Compound; Space group; Functional; m_h* along c [mₑ]
orthorhombic Sr3Se2S; No. 71; ML-r²SCAN+rVV10; 1.00
orthorhombic NpLiSeS4; No. 74; ML-r²SCAN+rVV10; 3.6
orthorhombic SnZnMgO4; No. 74; ML-r2SCAN; 3.0
orthorhombic MnY2C4O12; No. 67; ML-r²SCAN+U; 10.4
monoclinic RuCsF5; No. 15; ML-r2SCAN; 4.3
MgZn4CdO6; Immm; ML-r2SCAN; 1.72
tetragonal VTaNa2N4; No. 82; ML-r2SCAN; 2.37
rhombohedral Ag2RbK3H6; No. 161; ML-r2SCAN; 4.1
rhombohedral Sn5ZrSeS6; No. 166; ML-r²SCAN+rVV10; 0.34
triclinic PtSc2La5Se11; No. 2; ML-r²SCAN+rVV10; 3.3
rhombohedral NiSr2TeO6; No. 148; ML-r2SCAN; 1.91
orthorhombic RuNa5O4F2; No. 38; ML-r2SCAN; 19.3
chlormanganokalite (MnK4Cl6); -; ML-r²SCAN+U+rVV10; 9.9
tetragonal Ni6Li2SrBa3GeS13; No. 121; ML-r2SCAN; 2.46
monoclinic W2Pt3IrAg3O12; No. 5; ML-r2SCAN; 2.14
monoclinic B8H8N2O6; No. 14; ML-r²SCAN+rVV10; 5.0